Estimated by a model fitted to DFT

Formula; Functional; Remark; Work of separation [J/m²]
scheelite-type CaWO4(001) on top of cubic BaF2(111); ML-predicted r2SCAN+rVV10; -; 0.6
hexagonal Sc5Si3(10-10) on top of monoclinic TaSb2(10-1); ML-predicted r2SCAN+rVV10; -; 2
Pnma SrHfO3(010) on I-4 Cu2ZnSnSe4(100); ML-predicted r2SCAN+rVV10; -; 0.5
TiO2(110) [P4_2/mnm] on top of rhombohedral RbTmO2(0001); ML-predicted r2SCAN+rVV10; -; 0.5
cubic Cu3Au(111) on top of orthorhombic CoB(001); ML-predicted r2SCAN+rVV10; -; 3.3
orthorhombic Pd7Se4(110) on top of tetragonal ZnCN2(110); ML-predicted r2SCAN+rVV10; this method failed a lab check: work of separation; 0.7
monoclinic Cu2GeS3(010) on top of tetragonal ZnGeP2(100); ML-predicted r2SCAN+rVV10; -; 0.8
cubic BaF2(111) on top of rhombohedral LaAlO3(01-12); ML-predicted r2SCAN+rVV10; -; 0.7
tetragonal HfH2(101) on top of tetragonal BiOF(001); ML-predicted r2SCAN+rVV10; this method failed a lab check: work of separation; 0.9
TiSi2(001) [Fddd] on top of rhombohedral SrSn2As2(0001); ML-predicted r2SCAN+rVV10; -; 1.1
hexagonal Ru(10-10) on top of CrSi2-type TaGe2(10-11); ML-predicted r2SCAN+rVV10; -; 4.1
D03-ordered Fe3Al(100) on top of trirutile ZnSb2O6(100); ML-predicted r2SCAN+rVV10; this method failed a lab check: work of separation; 3.2
orthorhombic AuSn4(010) on top of B2 PrHg(111); ML-predicted r2SCAN+rVV10; -; 2.1
full-Heusler Co2MnGe(100) on top of cubic GaAs(100); ML-predicted r2SCAN+rVV10; this method failed a lab check: work of separation; 3.1
Pmmn Cu3Al(001) on Pnma PdGe(101); ML-predicted r2SCAN+rVV10; -; 2.7
Fm-3m PbTe(110) on P-3m1 Tm2O2S(0001); ML-predicted r2SCAN+rVV10; -; 0.5